formula & symmetry & system & method & valence band maximum below the vacuum level [eV] \\
\hline
thallium lanthanum sulfide (TlLa5S8) & I-4 & (100) facet, from the bulk band edges & ML-HSE06 & 4.8 \\
potassium copper titanium sulfide (K2Cu2TiS4) & P42/mcm & (101) facet, from the bulk band edges & ML-HSE06 & 4.9 \\
Cs1 N8 Sc4 Y1 Zr2 & P21/m & (10-1) facet, from the bulk band edges & ML-r2SCAN & 3.1 \\
CaCN2 & Pnma & (121) surface, from the bulk band edges & ML-HSE06 & 5.8 \\
trilithium antimonide & P63/mmc & (0001) facet, from the bulk band edges & ML-r2SCAN & 3.1 \\
rubidium mercury selenide (Rb6HgSe4) & P63mc & (10-10) facet, from the bulk band edges & ML-HSE06 & 3.2 \\
As1 S4 Tl3 & C2 & (001) facet, from the bulk band edges & ML-HSE06 & 5.3 \\
copper iridium fluoride (CuIrF6) & R-3 & (10-14) facet, from the bulk band edges & ML-r2SCAN & 7.4 \\
Br3 Ca6 N1 P2 & C2/m & (010) facet, from the bulk band edges & ML-HSE06 & 4.1 \\
Mo1 O6 Te2 & C2/c & (110) facet, from the bulk band edges & ML-r2SCAN+U & 5.5 \\
sodium beryllium ruthenium nitride (Na5BeRuN4) & F222 & (013) facet, from the bulk band edges & ML-HSE06 & 3.0 \\
cobalt vanadium oxide (CoVO4) & I41/amd & (101) facet, from the bulk band edges & ML-HSE06 & 8.5 \\
Ga4SnO7 & I41/amd & (112) surface, from the bulk band edges & ML-r2SCAN & 6.4 \\
Pb2MgO2Cl2 & C2/m & (001) surface, from the bulk band edges & ML-r2SCAN+rVV10 & 6.1 \\
Ca1 O3 Sr1 & P4/nmm & (113) facet, from the bulk band edges & ML-r2SCAN & 4.0 \\
C2H5IN6PbS & P21/c & (010) facet, from the bulk band edges & ML-r2SCAN & 6.0 \\